Throughout this document, values are a machine-learned model's estimates of what the named functional would produce, not calculations or measurements. Some random noise has been added.

ML-predicted r2SCAN segregation energy (final minus initial energy as the dopant leaves the semiconductor interior for the best interface site) for substitutional Se located at the Si(110)/Zr5Te4 boundary (remark: an idealized interface): -2.5 eV.
With exchange and correlation described by ML-predicted r2SCAN, the segregation energy per atom (most stable interface position minus a position inside the semiconductor) for one Pd atom in an interstitial position at the interface that Si(001) forms with NbN (rock salt) (remark: an idealized interface) is about -1.30 eV.
ML-predicted r2SCAN interface segregation energy for an extra Ni atom between lattice sites at the Ge(110) face beneath a layer of NiSi2 (remark: an idealized interface): -1.57 eV.
For the segregation energy (dopant energy at the best interface site minus that inside the semiconductor) for an extra Mo atom between lattice sites at the Ca5Ge3/Si(001) interface (remark: an idealized interface), the ML-predicted r2SCAN value is about -1.44 eV.
What does ML-predicted r2SCAN give for the dopant segregation energy of substitutional Be at the NiP3/Si(110) interface (remark: an idealized interface)? about -2.34 eV.
The ML-predicted r2SCAN data give the interface segregation energy (referenced to the dopant inside the semiconductor, negative if the best interface site attracts it) for the O_i defect at the interface of RhSi on SiGe(001) (remark: an idealized interface) as about -0.9 eV.
As for the TiPt8/Si(110) heterointerface hosting one Ta atom in an interstitial position (remark: an idealized interface), the interfacial segregation energy (energy at the preferred interface site, taking the semiconductor interior as zero) with ML-predicted r2SCAN comes out at -2.1 eV.
Method: ML-predicted r2SCAN; property: best-site segregation energy; structure: the NbPt2/Si(111) interface with an interstitial Au atom (remark: an idealized interface); value: -1.7 eV.
The ML-predicted r2SCAN functional places the interfacial dopant segregation energy for interstitial Pd at the interface of Ta on Ge(001) (remark: an idealized interface) at -2.3 eV.
This section concerns N substituting for Si located at the Si(111)/Au boundary (remark: an idealized interface), whose solute segregation energy (energy with the dopant at its preferred interface site less that with it in the semiconductor) in ML-predicted r2SCAN is -1.8 eV.
For the YPd3/Si(001) interface with a substitutional As atom (remark: an idealized interface), the solute segregation energy (energy with the dopant at its preferred interface site less that with it in the semiconductor) at the ML-predicted r2SCAN level of theory is -0.53 eV.
For the segregation energy (minimum dopant energy over interface sites minus its energy within the semiconductor) of S occupying one Si site at the Si(110) face beneath a layer of Ir (remark: an idealized interface), ML-predicted r2SCAN yields -2.0 eV.
Within ML-predicted r2SCAN, the solute segregation energy (energy with the dopant at its preferred interface site less that with it in the semiconductor) for the Pt_i defect located at the Si(001)/Nb boundary (remark: an idealized interface) comes to -2.86 eV.
